Estimates from a network trained on simulations for known or invented materials (not first-principles results)

- Cu1 F8 H2 Rb1 in C2/m, no. 12: ML-DFT (r2SCAN) hole mass 6.8 m_e